Rough figures, taken from calculations and perturbed at random.

Within approximate r²SCAN, the vacancy formation energy for Nb migration by the vacancy mechanism in Pt (Fm-3m, fcc, on Pt's site, paired with a vacancy of Pt) (remark: The lowest form has the vacancy as far from the guest as the definition allows, so they may repel, and be kept together only by the definition) comes to 0.96 eV.
The vacancy formation energy that approximate r²SCAN assigns to vanadium migration by the vacancy mechanism in Pt (Fm-3m, fcc, on Pt's site, paired with a vacancy of Pt) (remark: In r2SCAN the guest polarises the host, so that the supercell has 14 Bohr magnetons at the lowest form, and 4 at the saddle) is 0.89 eV.
Turning to vacancy-assisted diffusion of substitutional Cr on Mo sites in molybdenum (Mo) (Im-3m, No. 229, bcc), the approximate r²SCAN vacancy formation energy amounts to 2.73 eV.
Estimated vacancy formation energy for vacancy-assisted diffusion of substitutional Ga on Cu sites in copper (Cu) (Fm-3m, No. 225, fcc) (approximate r²SCAN): about 1.12 eV.
Note that the approximate r²SCAN vacancy formation energy for vacancy-assisted diffusion of substitutional Mo on Al sites in aluminum (Al) (Fm-3m, No. 225, fcc) is about 0.9 eV.
For a system consisting of vacancy-assisted diffusion of substitutional Ta on Ni sites in nickel (Ni) (Fm-3m, No. 225, fcc), the approximate r²SCAN vacancy formation energy is 1.43 eV.
At the approximate r²SCAN level, the vacancy formation energy for vacancy-assisted diffusion of substitutional Cu on Nb sites in niobium metal (Nb) (Im-3m, No. 229, bcc) is about 3.05 eV.
For a system consisting of vacancy-assisted diffusion of substitutional Re on Ag sites in elemental silver (Ag) (Fm-3m, No. 225, fcc) (remark: The lowest form has the vacancy as far from the guest as the definition allows, so they may repel, and be kept together only by the definition), the approximate r²SCAN vacancy formation energy is 1.3 eV.
In the approximate r²SCAN description of vacancy-assisted diffusion of substitutional Ge on Mo sites in molybdenum (Mo) (Im-3m, No. 229, bcc), the vacancy formation energy is about 3.20 eV.
Note on vacancy-assisted diffusion of substitutional Re on Au sites in gold (Au) (Fm-3m, No. 225, fcc): vacancy formation energy with approximate r²SCAN is 0.35 eV.
Next is Si migration by the vacancy mechanism in Ag (Fm-3m, fcc, on Ag's site, paired with a vacancy of Ag), where approximate r²SCAN puts the vacancy formation energy at 0.92 eV.
Estimated vacancy formation energy for vacancy-assisted diffusion of substitutional Ag on Ta sites in tantalum metal (Ta) (Im-3m, No. 229, bcc) (approximate r²SCAN): about 2.8 eV.
